Machine-learning estimates, not calculations

surrogate HSE06 hybrid DFT run on α-gallium nitride, defect pair of a S atom occupying a N lattice site and a F atom occupying a N lattice site finished: complex binding energy (neutral defects, energy released on pairing) = 0.69 eV